Compound, Symmetry, Functional, Remark, Gap slope with pressure [meV/GPa]
vanadium bismuth oxide (V3BiO9), Cc, ML-r2SCAN, -, -19
Mn3Ga2Ti3O12, Ia-3d, ML-r2SCAN+U, -, -16
NiSe3Si, C2/m, ML-r2SCAN+rVV10, -, -79
F6PY, Fm-3m, ML-r2SCAN+U, -, -46
C8H10ClN3S, P-1, ML-r2SCAN+rVV10, -, -73
CdAl4Sb4Se, R3m, ML-r2SCAN+rVV10, -, 42
strontium cobalt chromium oxide (Sr2CoCrO6), Cmme, ML-r2SCAN+U, -, -15
CrMoO6Sb, P4_2nm, ML-r2SCAN, -, -3
TlYSeS, P63mc, ML-r2SCAN+rVV10, -, -103
NiBiH24C12N11O3, P-1, ML-r2SCAN+rVV10, -, -104
CoO8P2Sr, R-3, ML-r2SCAN+U, -, -6
C6H4ClGa2N5, Cc, ML-r2SCAN+rVV10, -, -114
zinc calcium yttrium oxide (ZnCaY4O8), Pmc2_1, ML-r2SCAN, -, 12
BaFMgO4P, P2_1/c, ML-r2SCAN, -, 87
Ba2LaCu2GaO7, Ima2, ML-r2SCAN, -, 0
C2H4CsO5P, P2_1/c, ML-r2SCAN+rVV10, -, 10
CaCu2O12Sr3W2, Cm, ML-r2SCAN+U, -, -17
O22PdSc8Se3, P2/m, ML-r2SCAN, -, 12
tantalum vanadium ruthenium antimonide (TaVRu2Sb2), Pm, ML-r2SCAN, -, -5
O8P2TeTi, P-1, ML-r2SCAN+U, -, -10
magnesium hafnium selenide (Mg2Hf3Se8), C2/m, ML-r2SCAN, -, -47
KSbSe2, C2/c, ML-r2SCAN+rVV10, -, -141
thulium aluminum oxide (Tm3AlO6), Cmc2_1, ML-r2SCAN, 4f levels left out, 27
barium zirconium tin oxide (Ba2ZrSnO6), P2_1/c, ML-r2SCAN, -, 65